Machine-learning estimates, not calculations

Compound & Theory & Work of separation (WoS) [J m⁻²] \\
\hline
P6$_3$/mmc Ru(0001) on Fm-3m Ag(110) & ML-estimated r2SCAN+rVV10 & 2.81 \\
Pm-3m Sr$_3$SnO(100) on C2/m TaSb$_2$(10-1) & ML-estimated r2SCAN+rVV10 & 1.48 \\